Formula	Space group	Case	Method	Remark	Result
GdLu2H3O3	Pnma	(101) surface	ML-r²SCAN	-	surface energy 1.05 J m⁻²
La-Cu compound La$_{2}$Cu$_{17}$	P6$_{3}$/mmc	-	ML-r2SCAN, quasi-harmonic to first order	-	direction-averaged linear expansion coefficient α$_{L}$(300 K) computed with the r2SCAN functional 15.4 10⁻⁶/K
CaGeAs	Pnma	(101) surface	ML-r²SCAN	-	work function φ 3.36 eV
In0.75Ga0.25As0.4375P0.5625/In0.75Ga0.25As on GaSb(110)	-	-	ML-HSE06 with spin–orbit coupling	this method failed a lab check	conduction band lineup (In$_{0.75}$Ga$_{0.25}$As measured from In$_{0.75}$Ga$_{0.25}$As$_{0.4375}$P$_{0.5625}$) -0.15 eV